{"compound": "AuCu2F8", "space_group": "C2/m, no. 12", "method": "ML-r²SCAN+U", "Drude plasma energy ħΩ_p [eV]": 1.68}
{"compound": "Bi3S4", "space_group": "Cmmm, no. 65", "system": "(010) surface plane", "method": "ML-r2SCAN", "work function [eV]": 4.25}
{"compound": "Sn4Te3Se", "space_group": "Pm", "method": "ML-r²SCAN+rVV10", "formation enthalpy [eV/atom]": -0.32}
{"compound": "glassy Al2O3-SiO2 (molar ratio 53.8:46.2)", "method": "ML-HSE06", "remark": "a learned potential made the glass", "estimated band gap (tail states included) [eV]": 5.50}
{"compound": "TlHgSe", "space_group": "P21/c", "system": "(111) surface", "method": "ML-r²SCAN+rVV10", "surface energy γ [J m-2]": 0.32}
{"compound": "Pm-3m TiRu(110) on Pn-3m Cu2O(110)", "method": "ML-r²SCAN+rVV10", "remark": "this method failed a lab check", "separation work [J m-2]": 3.46}
{"compound": "B3TaZr", "space_group": "Cmcm, no. 63", "method": "ML-r2SCAN", "electron-phonon resistivity at 300 K [μΩ-cm]": 9.4}
{"compound": "Au2MnRh3", "space_group": "Cmmm, no. 65", "method": "ML-r2SCAN", "shear modulus of elasticity [GPa]": 71}
{"compound": "Gd3NbO7(010) [Cmcm]/C(100) [Fd-3m] junction", "method": "ML-r²SCAN+rVV10", "remark": "this method failed a lab check", "separation work [J m-2]": 1.75}
{"compound": "Ti2MnSb2Ru2Rh", "space_group": "I-4m2", "system": "Rh migration by the interstitial mechanism, path: the easiest", "method": "ML-r²SCAN on a learned potential's paths", "migration energy ΔEm [eV]": 0.71}
{"compound": "InAs(001) covered by LaB6", "method": "ML-r2SCAN", "interfacial energy per unit area (γ_int) [J m-2]": 0.84}
{"compound": "AgGe2Pd", "space_group": "P4/mmm, no. 123", "method": "ML-r2SCAN", "Drude plasma energy ħΩ_p [eV]": 7.26}
{"compound": "BBrGd4O7", "space_group": "P21/c, no. 14", "method": "ML-HSE06", "estimated band gap [eV]": 5.71}
{"compound": "Li3V(SO4)3", "space_group": "P42nm", "method": "ML-HSE06", "low-frequency dielectric constant": 6.25}
{"compound": "BaInP3Sr2", "space_group": "Cmce, no. 64", "system": "(001) surface plane", "method": "ML-r²SCAN+rVV10", "E_vac − E_VBM [eV]": 3.22}
{"compound": "crystalline NiW gate electrode on HfSiO4, interfacial oxygen 2 nm⁻²", "method": "ML-r2SCAN", "remark": "a learned potential made the glass; this method failed a lab check", "effective metal work function [eV]": 4.64}
{"compound": "F6Ga3O6RbTe2", "space_group": "P63mc, no. 186", "method": "ML-HSE06", "estimated band gap [eV]": 6.10}
{"compound": "B2CrZr", "space_group": "Amm2, no. 38", "system": "(100) surface plane", "method": "ML-r2SCAN", "surface energy γ [J m-2]": 2.90}
{"compound": "glassy B2O3-Y2O3-Al2O3 (38 mol% Y2O3 and 17 mol% Al2O3, balance B2O3)", "method": "ML-r²SCAN with HSE06's shift", "remark": "a learned potential made the glass; this method failed a lab check", "estimated Tauc gap energy ET [eV]": 6.38}
{"compound": "Ca2CoF8Sr", "space_group": "P2/m, no. 10", "method": "ML-r²SCAN+U", "formation enthalpy [eV/atom]": -3.71}
{"compound": "HfW gate electrode on HfO2", "method": "ML-r2SCAN", "remark": "a learned potential made the glass; this method failed a lab check", "effective metal work function [eV]": 3.55}
{"compound": "Rh-doped Cu at 900 K", "method": "ML-r2SCAN", "ΔG_seg (bulk → GB) [eV]": -0.13}
{"compound": "amorphous Sc52Si48 oxide", "method": "ML-r2SCAN", "remark": "a learned potential made the glass", "energy of formation (E_form) [eV/atom]": -3.28}
{"compound": "Ge2Se3Sn4Te3", "space_group": "C2, no. 5", "method": "ML-r²SCAN and r²SCAN+rVV10", "low-frequency dielectric constant": 123}